Estimates for ideal, clean interfaces

alumina(11−20) (corundum structure) covered by lanthanum(001) was studied in ML-estimated r2SCAN+rVV10 (remark: this method failed a lab check: a work of adhesion's change between two substrates), where its reversible work per unit area to separate the interface into two free surfaces equals 1.4 J/m^2.

Within ML-estimated r2SCAN+rVV10, manganese arsenide (10-10) [P63/mmc] on a copper aluminum oxide (10-10) [P63/mmc] substrate (remark: this method failed a lab check: work of separation) is found to have a work per unit area to separate the interface into two free surfaces of 0.6 J/m^2.

Pm-3m BaZrO3(100) on Fm-3m GeTe(111) was studied in ML-estimated r2SCAN+rVV10, where its work per unit area to separate the interface into two free surfaces equals 0.8 J/m^2.

Within ML-estimated r2SCAN+rVV10, Pm-3m NbRh3(100) on P213 CoSi(100) is found to have a work per unit area to separate the interface into two free surfaces of 4.4 J/m^2.

Within ML-estimated r2SCAN+rVV10, P42/mnm CrO2(100) on Fm-3m Pt(100) is found to have a work per unit area to separate the interface into two free surfaces of 1.8 J/m^2.

Within ML-estimated r2SCAN+rVV10, vanadium dihydride (111) [Fm-3m] on a Ca3VN3(010) [Cmcm] substrate (remark: this method failed a lab check: work of separation) is found to have a work per unit area to separate the interface into two free surfaces of 1 J/m^2.

Within ML-estimated r2SCAN+rVV10, tungsten dioxide (100) (tugarinovite type) covered by gallium(010) (remark: this method has passed no lab check, and failed one on pairs that react) is found to have a reversible work per unit area to separate the interface into two free surfaces of 1.5 J/m^2.

Within ML-estimated r2SCAN+rVV10, cobalt(100) [Fm-3m] on a barium bromide (100) [Pnma] substrate (remark: this method failed a lab check: work of separation) is found to have a work per unit area to separate the interface into two free surfaces of 0.7 J/m^2.